These calculated values have been blurred a little, so none is exact

approximate HSE06 predicts that one N atom in place of a host C atom and the Sc-on-Si substitution on neighbouring sites in 4H-SiC (remark: at or just beyond a band edge in HSE06) has a +1/0 thermodynamic level (from VBM) of -0.42 eV.